Machine-learning estimates, not calculations

{"compound": "α-Ga(100) grown on B2 NdZn(111)", "method": "surrogate r2SCAN+rVV10", "interfacial work of separation [J/m^2]": 2.27}
{"compound": "Ce(111) on B-ended HfB2(0001) (aluminium diboride structure)", "method": "surrogate r2SCAN+rVV10", "remark": "this method has passed no lab check, and failed one on pairs that react", "interfacial work of separation [J/m^2]": 5.69}
{"compound": "P63/mmc NbSe2(0001) on Pnma Ir3Si4(100)", "method": "surrogate r2SCAN+rVV10", "interfacial work of separation [J/m^2]": 1.2}
{"compound": "cubic BaSnO3(110) grown on tetragonal AuI(001)", "method": "surrogate r2SCAN+rVV10", "interfacial work of separation [J/m^2]": 0.36}
{"compound": "D0a Cu3Al(001) grown on tetragonal Mo2N(100)", "method": "surrogate r2SCAN+rVV10", "interfacial work of separation [J/m^2]": 2.96}
{"compound": "tetragonal Mn2Au(110) grown on orthorhombic SrSn(001)", "method": "surrogate r2SCAN+rVV10", "interfacial work of separation [J/m^2]": 1.41}
{"compound": "tetragonal FeNi(100) grown on cubic LaMg2(100)", "method": "surrogate r2SCAN+rVV10", "interfacial work of separation [J/m^2]": 3.02}
{"compound": "spinel MgSc2S4(100) grown on tetragonal BaHI(001)", "method": "surrogate r2SCAN+rVV10", "interfacial work of separation [J/m^2]": 0.31}